Estimates from a network trained on simulations for real and hypothetical materials.

## Ta2Ag2Ge4Te7Se [P-42m]
ML-r2SCAN meta-GGA results
ε_elec from r2SCAN: 12

## Nb3I7Br [Cm]
ML-r2SCAN and r2SCAN+rVV10 results
high-frequency relative permittivity: 7.7

## Ca3Nb2O8 [P2]
ML-r2SCANh results
high-frequency relative permittivity: 3.7

## Ti8Si16O47Se [P1]
ML-r2SCAN meta-GGA results
ε_elec from r2SCAN: 3.3

## CoTa2O6 (cobalt tantalate) [Pmn2_1]
ML-r2SCANh results
high-frequency relative permittivity: 5.0

## lecontite (NH4NaSO4·2H2O)
ML-HSE06 hybrid DFT results
high-frequency relative permittivity: 2.1

## CaGa3AlThP6 [P1]
ML-DFT (PBEsol) results
high-frequency relative permittivity: 11

## Rb2Li2Re2O9 [C2/c]
ML-r2SCANh results
high-frequency relative permittivity: 2.4